# Estimates from a network trained on simulations for known or invented materials (not simulated directly)

With ML-DFT (r2SCAN), we obtain for BKSO4 [I-4] an energy separation between the two highest valence bands of 0.784 eV. With ML-r2SCAN+rVV10, we obtain for NbCoO4 [C2/m] a saturation magnetisation μ_0M_s of 0.001 T. Calculations on AgY2RbSe4 [Cmcm] with ML-DFT (r2SCAN) yield a bandgap (r2SCAN, SOC not included) of 1.55 eV. Calculations on RhLa4S [P21/m] with ML-DFT (r2SCAN) yield a total DOS at the Fermi energy calculated with SOC of 0.83 per eV per atom. With ML-DFT (r2SCAN), we obtain for GaSn8Ti2 [Cmce] a reflectance at 550 nm of 65.0 %. With ML-DFT (r2SCAN), we obtain for Zr6CuLa [P4/mmm] a minimum plasma energy ħω_p of 2.88 eV. With ML-DFT (r2SCAN), we obtain for Ca2SbAl [Amm2] a stiffness matrix element C12 of 26 GPa. Calculations on Pu3RbCl8 [Pm-3m] with ML-r2SCAN+rVV10 yield a P(EF) of 100 %. With ML-DFT (r2SCAN), we obtain for LaCu2P3Ir2 [P4/nmm] a ΘD of 354 K. With ML-DFT (r2SCAN), we obtain for SbTe2Ge [I41/amd] a fraction of daylight transmitted by a 10-nm-thick film of 15.2 %. Calculations on C10H4AgN2S8 [Pnnm] with ML-r2SCAN+rVV10 yield a CIELAB lightness of 44.0. With ML-r2SCANh, of the electrons alone, at long wavelengths, we obtain for Ca2SiS4 (calcium thiosilicate) [P21] a n of 2.13.